# Values estimated by a neural network for real and hypothetical materials (not calculations)

According to ML-r2SCAN+rVV10, hexagonal YGa2 (10-11)/tetragonal Hf5Te4 (100), lattice match 3 has a work function of the film minus that of the substrate of 0.6 eV.
According to ML-r2SCAN, NbPdIr2 in P4/mmm, No. 123 has an average acoustic velocity of 3.4 km s⁻¹.
At the ML-r2SCAN+rVV10 and r2SCAN level, KInO2 in I4/mcm, No. 140 shows a h⁺ polaron eff. mass of 6 m_e.
At the ML-r2SCAN level, Gd2TaWO8 in I41/acd shows an energy of the lowest non-ferromagnetic order relative to the ferromagnetic state of -2 meV per magnetic atom.
According to ML-r2SCAN, DyZr2Be3 in I-42m, No. 121 has an absorption cross section per particle volume (C_abs/V) for a small sphere immersed in water, 700 to 1350 nm of 5.7 μm²/μm³.
At the ML-r2SCAN+rVV10 with HSE06 band edges level, cubic SrTiO3 (100) on top of cubic BaSnO3 (110), lattice match 2 shows an E_c(film) - E_c(substrate) of 1.3 eV.
At the ML-r2SCAN level, Sr4MgNb4Zn4O19 in R3, No. 146 shows a ΣI_IR of 31645 km/mol.
According to ML-r2SCAN+rVV10, cubic Co2MnSn (111)/cubic InP (111)B has an interface dipole barrier of -1.0 eV.
At the ML-r2SCAN with HSE06 band edges level, a silicon-on-gallium substitution in La3GaO6 in Cmc21, No. 36 (growth conditions most conducive to defect formation) (remark: further charges may be stable) shows an E_form at the VBM (q = 0) of 1.8 eV.
According to ML-r2SCAN+U, Ag2MgCoF6 in P21/c, No. 14 has a valence-band density-of-states effective mass of 17 m_e.
According to ML-r2SCAN with HSE06's shift, amorphous Sn70Au30 oxynitride with 20% N (remark: a learned potential made the glass; this method failed a lab check) has a n(633 nm) of 2.28.
According to ML-r2SCAN, Y6AgSi2 in P-62m, No. 189 has a ρλ along the most favorable axis of 20 ×10⁻¹⁶ Ω m².
At the ML-r2SCAN level, YCuSb in P63mc, No. 186 shows a lightness (L*) of 75.
According to ML-r2SCAN with spin–orbit coupling, PdWO4 in Pnc2 has a valence-band spin-splitting coefficient α of 0.170 eV Å.
At the ML-r2SCAN level, CaLaMgRuO6 in Pc, No. 7 shows an energy of the lowest non-ferromagnetic order relative to the ferromagnetic state of -18 meV per magnetic atom.
At the ML-r2SCAN level, AsMg2FeSn in I4mm, No. 107 shows an E_form (SOC) of -0.2 eV/atom.